Values estimated by a neural network (not calculations):

Formula; Symmetry; Functional; Result
monoclinic La4In8Ni4Pd; #11; ML-r2SCAN; DOS(EF) 0.536 per eV per atom
ZnFe2Br5Cl2; I41/amd; ML-r2SCAN; lowest energy among non-FM spin configurations, referenced to FM -17 meV per magnetic atom
trigonal Ca4ZnGa6Ru; #164; ML-r2SCAN; resistivity–mean free path product along the best axis 19.7 ×10⁻¹⁶ Ω m²
monoclinic SrNbSi; #4; ML-r2SCAN; interband ε2 at 1.5 eV 16.2